| compound | space group | case | theory | remark | result |
|---|---|---|---|---|---|
| weberite-type Nd3NbO7(001) surface | Cmcm, no. 63 | from the bulk band edges | ML-HSE06 | 4f levels left out | ionisation energy 6.11 eV |
| Pd4SiS6 | Cc, no. 9 | - | ML-r²SCAN | - | r2SCAN electronic dielectric constant 13.0 |
| UO(VO4) | C2/c, no. 15 | - | ML-r2SCAN+U | - | conduction-band effective mass 2.36 m0 |
| Al0.5625Ga0.4375As0.1875P0.8125/MgS heterojunction, pseudomorphic on GaAs(110) | - | - | ML-HSE06 with spin–orbit coupling | this method failed a lab check | valence band lineup (Al0.5625Ga0.4375As0.1875P0.8125 measured from MgS) 2.24 eV |
| Fm-3m LaSe(100) on C2/m TiO(20-1) | - | - | ML-r2SCAN+rVV10 | this method failed a lab check | work of interfacial separation 1.24 J/m2 |
| KNbO3/BiGaO3 heterojunction, pseudomorphic on PrScO3(001) | - | - | an ML model of a dielectric-dependent hybrid with spin–orbit coupling | this method failed a lab check | conduction band lineup (BiGaO3 measured from KNbO3) 0.84 eV |
| BaAl4O7 | P2_1, no. 4 | - | ML-r²SCAN | - | E_form -3.32 eV/atom |
| ZnTe/Al0.375Ga0.625As on GaAs(001) | - | - | ML-HSE06 with spin–orbit coupling | this method failed a lab check | valence band lineup (ZnTe measured from Al0.375Ga0.625As) 0.54 eV |
| phosphorus titanium lanthanum tungsten oxide glass (Ti/(P+Ti+La+W) = 0.3, La/(P+Ti+La+W) = 0.22, W/(P+Ti+La+W) = 0.11) | - | - | ML-r2SCAN+rVV10 | a learned potential made the glass | ΔE_form -3.00 eV/atom |
| CuInSe2(101) covered by CaMoO4(001) | - | - | ML-r2SCAN+rVV10 with HSE06 band edges | - | valence band lineup (CaMoO4 measured from CuInSe2) -3.37 eV |
| Ca2V2O7 (calcium pyrovanadate) | C2/m, no. 12 | (11-1) face, from the bulk band edges | ML-HSE06 | - | ionisation energy 8.51 eV |
| TiIn2Sn | P-62m, no. 189 | point defect V_Ti⁰, Ti-rich growth conditions | ML-r²SCAN | - | energy of formation 0.87 eV |
| LaY7As4Se6 | P-6, no. 174 | point defect V_Y⁰, Y-rich growth conditions | ML-r2SCAN+rVV10 | - | energy of formation 6.36 eV |
| Na3As(0001) with a Nb2B3(010) overlayer | - | - | ML-r2SCAN+rVV10 with HSE06 band edges | this method failed a lab check | Schottky barrier to the conduction band -0.54 eV |
| ML Bi2Se3 contacted by RuO2(110) | - | - | ML-r2SCAN+rVV10 | - | unrelaxed work of adhesion 0.40 J/m2 |
| Se-Ge-Si glass (28 at.% Ge and 25 at.% Si, balance Se) | - | - | ML-r2SCAN+rVV10 | a learned potential made the glass | mass per unit volume 3.98 g cm⁻³ |